crystal, symmetry, case, theory, mean electron mass [m_e]
Li3Ga2TaO6, P-1, -, ML-r2SCAN+U, 1.02
Ag2Bi2O2SeTe, P4mm, -, ML-r2SCAN, 0.209
BaCaSi2As4, P-1, carriers: electrons, "ML-HSE06 with spin-orbit coupling where it matters, over all directions", 0.42
KScCl4, P2/c, -, ML-r2SCAN+rVV10, 8.9
C3H6TbO6, C2/c, -, ML-r2SCAN+rVV10, 4.2
Na2TlInF6, R3, -, ML-r2SCAN, 1.01
Sr2MnCoF8, C2/m, -, ML-r2SCAN+U, 12.9
MnTe2S3O3F2, P21, -, ML-r2SCAN+rVV10, 2.45
Rb4SrGd2ThO8, C2/m, -, ML-r2SCAN+rVV10, 0.69
CuFeO3, Pnma, -, ML-r2SCAN+U, 1.69
CsYSnCl6, P312, -, ML-r2SCAN+U+rVV10, 2.41
Zn(SH)Br, P63mc, -, ML-r2SCAN+rVV10, 0.32
HfTeO5, P-1, -, ML-r2SCAN, 0.63
Sr2CaMoO6, Fm-3m, -, ML-r2SCAN, 0.98
RbOF·F2O, Cmc21, -, ML-r2SCAN, 8.4
Ag2KNpO4, P3m1, -, ML-r2SCAN, 6.2